According to ML-DFT-HSE06, P replacing O in KSiO3 [P-31m] (remark: further charges may be stable) has an ε(0/-1) − Ev of 3.5 eV.

At the ML-DFT-HSE06 level, N replacing O in MgCdGe2O6 [C2/c] (remark: further charges may be stable) shows an ε(0/-1) − Ev of 1.6 eV.

According to ML-DFT-HSE06, Zn replacing Se in Mg6SeS5 [C2/m] (remark: further charges may be stable) has an ε(0/-1) − Ev of 3.1 eV.

At the ML-r²SCAN with HSE06 band edges level, an O vacancy in CuZn2AlO4 (copper zinc aluminum oxide) [I-42m] (remark: further charges may be stable) shows an ε(0/-1) − Ev of 1.8 eV.

At the ML-DFT-HSE06 level, As replacing Te in SrGeTeO6 [P312] (remark: further charges may be stable) shows an ε(0/-1) − Ev of 1.4 eV.

At the ML-r²SCAN with HSE06 band edges level, Mg on La's site in La2SnS5 [Pbam] (remark: further charges may be stable) shows an ε(0/-1) − Ev of 0.1 eV.

At the ML-DFT-HSE06 level, interstitial Ta in GaTaO4 [C2/m] (remark: further charges may be stable) shows an ε(0/-1) − Ev of 4.8 eV.

According to ML-r²SCAN with HSE06 band edges, C replacing As in BeZnSi2As4 [I-4] (remark: further charges may be stable) has an ε(0/-1) − Ev of 0.0 eV.

According to ML-DFT-HSE06, N replacing Te in LiAg3Te2 (lithium silver telluride) [P21/c] (remark: further charges may be stable) has an ε(0/-1) − Ev of 0.1 eV.

According to ML-DFT-HSE06, antisite Ag on the Ga sublattice in Ag2ScGaS4 (silver scandium gallium sulfide) [I-4] (remark: further charges may be stable) has an ε(0/-1) − Ev of 0.7 eV.

According to ML-DD-RSH-CAM, Al replacing Ge in GeO2 [P3121] (remark: further charges may be stable) has an ε(0/-1) − Ev of 3.4 eV.

At the ML-r²SCAN+rVV10 with HSE06 band edges level, a Se vacancy in Ag3TaSe2S2 [Cmm2] (remark: further charges may be stable) shows an ε(0/-1) − Ev of 2.4 eV.

According to ML-r²SCAN with HSE06 band edges, a S vacancy in Pr2O2S [I4/mmm] (remark: further charges may be stable; 4f levels left out) has an ε(0/-1) − Ev of 3.7 eV.

According to ML-DFT-HSE06, C replacing N in Sr7GeN6 [Pbcn] (remark: further charges may be stable) has an ε(0/-1) − Ev of 1.4 eV.

At the ML-r²SCAN with HSE06 band edges level, the H interstitial in SrSF [Cmce] (remark: further charges may be stable) shows an ε(0/-1) − Ev of 0.7 eV.

At the ML-DFT-HSE06 level, Ni replacing O in Zn4P6ON12 [I-43m] (remark: further charges may be stable) shows an ε(0/-1) − Ev of 2.3 eV.